Learned estimates of DFT results for materials that may not exist (not calculations):

O$_{6}$PtSrTe (P312, No. 149), at 300 K by ML-r2SCAN meta-GGA -> thermal diffusivity of the lattice 5.0 mm²/s
Gd$_{4}$GeO$_{12}$Ti$_{2}$ (P1, No. 1), at 300 K by ML-r2SCAN meta-GGA -> thermal diffusivity of the lattice 1.05 mm²/s